formula, space group, case, functional, remark, result
"XeF3 (010) covered by ThNi2 (0001), lattice match 2", -, -, ML-r2SCAN+rVV10 with HSE06 band edges, this method failed a lab check, electron barrier 1.31 eV
MgZnTe2, I-42d, "neutral Te vacancy, Te-rich", ML-r2SCAN+rVV10, -, formation energy 3.68 eV